# Machine-learning estimates for materials that may not exist (not first-principles results)

Calculations on melt-quenched amorphous Ta0.72P0.18Nb0.1 with ML-r²SCAN (remark: a learned potential made the glass) yield a mass density of 14.05 g/cm3.